Estimates for ideal, clean interfaces

TaB<sub>2</sub>(10-12) with a Rh(100) overlayer
functional: ML-r2SCAN+rVV10
work of separation per unit area: 5.47 J/m²